Estimates, from a fitted model

Columns: ML-estimated formation enthalpy [eV per atom]; ML-estimated thermal conductivity [W m⁻¹ K⁻¹]
Ta0.36Mo0.64B2 (space group P6/mmm) -0.46 51
RbZnI$_{3}$ -1.16 0.447
Rh$_{3}$C -0.01 22.1
BBr -0.33 5.7
MgHfAs$_{2}$ -0.93 6.2
SbTl$_{3}$Cl$_{6}$ -1.04 0.330
SbFe (space group Pnma) -0.08 3.90
Ba4NbGaO8 -3.02 1.27